Machine-learning estimates, not calculations

Formula	Space group	Case	Functional	Remark	Result
α-quartz SiO2	-	Li on the Si site next to a Zn atom occupying a Si site	estimated HSE06	shallow levels aren't counted	ε(-3/-4) referenced to the valence band edge 4.71 eV
rutile SnO2	-	single Na atom replacing Sn adjacent to substitutional F on the O site	surrogate HSE06	shallow levels aren't counted	ε(0/-1) referenced to the valence band edge 0.93 eV
baddeleyite (ZrO2)	-	nearest-neighbour pair of the F interstitial and Se on the O sublattice	estimated HSE06	shallow levels aren't counted	ε(+3/+2) referenced to the valence band edge 1.15 eV
wurtzite AlN	-	Si at a site normally held by Al paired with one Si atom in place of a host N atom at nearest-neighbour distance	ML-predicted HSE06	shallow levels aren't counted	ε(+4/+2) − E_V 0.55 eV
alpha-Al2O3	-	1NN complex of interstitial Li with the W-on-Al substitution	ML-estimated HSE06	shallow levels aren't counted	-1/-2 ionization level above the VBM 7.21 eV
bulk hexagonal BN	-	yttrium at a boron site paired with an extra, interstitial iron atom	surrogate HSE06	shallow levels aren't counted	transition level for +2/+1 relative to the VBM 0.94 eV
zinc-blende GaAs	-	one In atom in place of a host Ga atom next to a single P atom replacing Ga	ML-predicted HSE06	shallow levels aren't counted	+2/+1 charge-state transition energy above the VBM 0.82 eV
β-Si3N4	-	Be in place of one Si atom next to Si on the N site	ML-HSE06	shallow levels aren't counted	ε(+2/+1) referenced to the valence band edge 1.42 eV
orthorhombic Si2N2O	-	P on the Si site beside Ag on the Si site	estimated HSE06	shallow levels aren't counted	transition level above valence band (+1/0) 0.65 eV
zinc-blende SiGe	F-43m	nearest-neighbor pair of interstitial silicon and a B_Ge substitution, an ordered alloy	surrogate HSE06	shallow levels aren't counted	energy of the +1/-1 transition above the valence band top 0.84 eV
monoclinic HfO2	P21/c	F_O-C_i complex	ML-estimated HSE06	shallow levels aren't counted	thermodynamic +2/+1 level above the valence band 2.8 eV
wurtzite GaN	P63mc	Ta substituting for Ga beside Al in place of one Ga atom	estimated HSE06	shallow levels aren't counted	ε(+1/0) − E_V 2.98 eV
hafnon, HfSiO4	-	Be_Hf substitutional defect adjacent to a single K atom replacing Hf	estimated HSE06	shallow levels aren't counted	transition level above valence band (-4/-5) 3.17 eV
wurtzite ZnO	-	nearest-neighbor pair of a zinc atom at an interstitial site and substitutional gallium on the zinc sublattice	ML-estimated HSE06	shallow levels aren't counted	+3/+1 level, VBM-referenced 2.27 eV
cubic Y2O3	Ia-3	nearest-neighbor pair of a Ga_O substitution and F on the O site	surrogate HSE06	shallow levels aren't counted	+6/+4 ionization level above the VBM 1.46 eV
4H-SiC	P63mc	Al on C's site next to interstitial Cl	estimated HSE06	shallow levels aren't counted	+1/0 charge-state transition energy above the VBM 1.13 eV
2H-MoS2	P63/mmc	P_S substitutional defect paired with Cu substituting for Mo at nearest-neighbour distance	surrogate HSE06	shallow levels aren't counted	-1/-2 level relative to the VBM 0.69 eV
hexagonal La2O3	-	complex of substitutional Mg on the La site and As on the O sublattice at nearest-neighbour separation	ML-estimated HSE06	shallow levels aren't counted	thermodynamic +4/+2 level above the valence band 2.05 eV
diamond	-	complex of Al at a C site and Cl at a C site	surrogate HSE06	shallow levels aren't counted	E(-1/-2) − E_VBM 4.98 eV
rutile GeO2	P42/mnm	Ga on Ge's site next to interstitial C	estimated HSE06	shallow levels aren't counted	0/-1 level relative to the VBM 3.47 eV